Surrogate-model predictions

wurtzite GaN in P63mc, Cl on N's site next to interstitial H
functional: ML-estimated HSE
binding energy (positive if they attract) (Fermi level at mid-gap): -0.76 eV

diamond cubic Si in Fd-3m, Bi on Si's site next to interstitial Li
functional: ML-predicted HSE
binding energy (positive if they attract) (Bi_Si(0) + Li_i(+1) → Bi_Si–Li_i(+1)): -0.03 eV

SiC in P63mc, As migration by the vacancy mechanism, 4H, on C's site, paired with a vacancy of C, charge 0
functional: ML-predicted r²SCAN
migration barrier: 4.15 eV

ZrO2 in P42/nmc, Al migration by the interstitial mechanism, tetragonal, charge +3
functional: surrogate r²SCAN
migration barrier: 2.11 eV

wurtzite AlN in P63mc, Ta on Al's site next to a vacancy of Al
functional: surrogate HSE
remark: shallow levels aren't counted
transition level above valence band (+1/0): 1.61 eV

monoclinic HfO2 in P21/c, O on Hf's site next to P on O's site
functional: ML-HSE
remark: shallow levels aren't counted
transition level above valence band (+1/-1): 3.26 eV

YF3 in Pnma, Cr migration by the interstitial mechanism, orthorhombic, charge 0
functional: ML-predicted r²SCAN
migration barrier: 0.86 eV

bulk 2H-tungsten disulfide, Ca hopping between interstitial positions, +2 charge state
functional: ML-r²SCAN
migration barrier: 1.41 eV

beta-Ga2O3 in C2/m, As on Ga's site next to Y on Ga's site
functional: ML-estimated HSE
binding energy (positive if they attract) (As_Ga(0) + Y_Ga(0) → As_Ga–Y_Ga(0)): 0.17 eV

h-boron nitride in #194, Hᵢ–Liᵢ center
functional: surrogate HSE
remark: shallow levels aren't counted
transition level above valence band (+2/0): 1.53 eV

CuAu-I ordered In₀.₅Ga₀.₅As, Al_In–Si_In center, an ordered alloy
functional: estimated HSE
binding energy (positive if they attract) (Fermi level at the conduction band's bottom): -0.08 eV

corundum (alumina), In_Al–Zr_Al center
functional: ML-predicted HSE
binding energy (positive if they attract) (In_Al(-1) + Zr_Al(-1) → In_Al–Zr_Al(-2)): 1.2 eV

zinc-blende Si₀.₅Ge₀.₅, P_Si–Sn_Si center, an ordered alloy
functional: surrogate HSE
binding energy (positive if they attract) (Fermi level at the valence band's top): 0.03 eV

magnesium oxide, defect pair of Na substituting for Mg and vanadium at an interstitial site
functional: ML-HSE
binding energy (positive if they attract) (Fermi level at the conduction band's bottom): 0.24 eV